Approximate values from a learned model for possibly hypothetical materials

With ML-r2SCAN+rVV10 with HSE06 band edges, we obtain for the VIr₃(110)/Cu₂MgSiSe₄(110) interface (remark: this method failed a lab check) an electron Schottky barrier of 1.20 eV.
With ML-r2SCAN+rVV10 with HSE06 band edges, we obtain for the CoAl(110)/ZrGeTe₄(010) interface (remark: this method failed a lab check) an electron Schottky barrier of 0.34 eV.
Calculations on the PdCoO₂(011̄5)/4H SiC(101̄0) interface with ML-r2SCAN+rVV10 with HSE06 band edges (remark: this method failed a lab check) yield an electron Schottky barrier of 1.92 eV.
Calculations on the PtSi(011)/TeO₂(101) interface with ML-r2SCAN+rVV10 with HSE06 band edges (remark: this method failed a lab check) yield an electron Schottky barrier of 1.37 eV.
With ML-r2SCAN+rVV10 with HSE06 band edges, we obtain for Fm-3m Au(111) on Pnma NaMgF3(010) (remark: this method failed a lab check) an electron Schottky barrier of 4.54 eV.
Calculations on the Dy(101̄0)/ScF₃(100) interface with ML-r2SCAN+rVV10 with HSE06 band edges (remark: this method failed a lab check; 4f levels left out) yield an electron Schottky barrier of 1.19 eV.
Calculations on Cmcm HfTe5(010) on F-43m ZnS(110) with ML-r2SCAN+rVV10 with HSE06 band edges (remark: this method failed a lab check) yield an electron Schottky barrier of 1.45 eV.
With ML-r2SCAN+rVV10 with HSE06 band edges, we obtain for the TaB₂(0001)/BAs(111)B interface (remark: this method failed a lab check) an electron Schottky barrier of 1.24 eV.
With ML-r2SCAN+rVV10 with HSE06 band edges, we obtain for the TaN(101̄1) (P6̄2m)/AlInP₂(112) [zincblende (110)] interface (remark: this method failed a lab check) an electron Schottky barrier of 0.86 eV.
With ML-r2SCAN+rVV10 with HSE06 band edges, we obtain for the TiGa₃(112)/trigonal SiO₂(011̄1) interface (remark: this method failed a lab check) an electron Schottky barrier of 3.48 eV.
With ML-r2SCAN+rVV10 with HSE06 band edges, we obtain for P-62m Pd2Si(10-10) on C2/c CaGa4O7(110) (remark: this method failed a lab check) an electron Schottky barrier of 0.94 eV.
Calculations on the LaPd₃(100)/GaAs(110) interface with ML-r2SCAN+rVV10 with HSE06 band edges (remark: this method failed a lab check) yield an electron Schottky barrier of 0.88 eV.
Calculations on the NiSb(101̄0)/cubic C(110) interface with ML-r2SCAN+rVV10 with HSE06 band edges (remark: this method failed a lab check) yield an electron Schottky barrier of 4.13 eV.
With ML-r2SCAN+rVV10 with HSE06 band edges, we obtain for the HfW₂(110)/GdAlO₃(100) interface (remark: this method failed a lab check; 4f levels left out) an electron Schottky barrier of 2.47 eV.
With ML-r2SCAN+rVV10 with HSE06 band edges, we obtain for the SrTl(100)/hexagonal Si₃N₄(101̄0) interface (remark: this method failed a lab check) an electron Schottky barrier of 3.36 eV.
Calculations on the Ag(110)/KNbO₃(100) interface, lattice match 2 with ML-r2SCAN+rVV10 with HSE06 band edges (remark: this method failed a lab check) yield an electron Schottky barrier of 0.15 eV.
With ML-r2SCAN+rVV10 with HSE06 band edges, we obtain for Pm-3m TmMg(110) on Pnna GeAsSe(001), fit 2 (remark: this method failed a lab check; 4f levels left out) an electron Schottky barrier of 1.30 eV.
With ML-r2SCAN+rVV10 with HSE06 band edges, we obtain for the Mo₃Ge(110)/cubic ZnS(111)A interface (remark: this method failed a lab check) an electron Schottky barrier of 1.37 eV.
With ML-r2SCAN+rVV10 with HSE06 band edges, we obtain for the Zr(0001)/AgAlTe₂(110) interface (remark: this method failed a lab check) an electron Schottky barrier of 0.71 eV.
With ML-r2SCAN+rVV10 with HSE06 band edges, we obtain for the Zr(0001)/SrN₂O₆(100) interface (remark: this method failed a lab check) an electron Schottky barrier of 0.91 eV.
Calculations on Immm Ti3B4(001) on Fm-3m LiI(100) with ML-r2SCAN+rVV10 with HSE06 band edges (remark: this method failed a lab check) yield an electron Schottky barrier of 1.22 eV.
Calculations on the Ti(101̄1)/ZnAs(001) interface with ML-r2SCAN+rVV10 with HSE06 band edges (remark: this method failed a lab check) yield an electron Schottky barrier of 0.71 eV.
With ML-r2SCAN+rVV10 with HSE06 band edges, we obtain for the Ni₃P(100)/Ag₂GeO₃(001) interface (remark: this method failed a lab check) an electron Schottky barrier of 0.15 eV.
With ML-r2SCAN+rVV10 with HSE06 band edges, we obtain for the LiPd(101̄0)/tetragonal GeO₂(110) interface (remark: this method failed a lab check) an electron Schottky barrier of 0.27 eV.
Calculations on Pmn21 WTe2(001) on P-3m1 Nd2O2S(0001) with ML-r2SCAN+rVV10 with HSE06 band edges (remark: this method failed a lab check; 4f levels left out) yield an electron Schottky barrier of 2.72 eV.
Calculations on the LuPd(100)/Si₂N₂O(010) interface with ML-r2SCAN+rVV10 with HSE06 band edges (remark: this method failed a lab check) yield an electron Schottky barrier of 3.21 eV.
With ML-r2SCAN+rVV10 with HSE06 band edges, we obtain for Fm-3m Cu(111) on P63/mmc WSe2(0001), fit 2 (remark: this method failed a lab check) an electron Schottky barrier of 0.53 eV.
With ML-r2SCAN+rVV10 with HSE06 band edges, we obtain for the ScGe₂(010)/Rb₂PdCl₆(100) (Fm3̄m) interface (remark: this method failed a lab check) an electron Schottky barrier of 0.67 eV.
Calculations on the Al(100)/TeO₂(101) interface with ML-r2SCAN+rVV10 with HSE06 band edges (remark: this method failed a lab check) yield an electron Schottky barrier of 1.24 eV.
With ML-r2SCAN+rVV10 with HSE06 band edges, we obtain for the TaSi₂(0001)/Ca₃PN(100) interface, lattice match 3 (remark: this method failed a lab check) an electron Schottky barrier of 1.01 eV.
With ML-r2SCAN+rVV10 with HSE06 band edges, we obtain for P6/mmm YGa2(0001) on I41/a CaMoO4(001) (remark: this method failed a lab check) an electron Schottky barrier of 0.32 eV.
With ML-r2SCAN+rVV10 with HSE06 band edges, we obtain for the Co₂FeAl(110)/Mg₃P₂(110) interface (remark: this method failed a lab check) an electron Schottky barrier of 0.24 eV.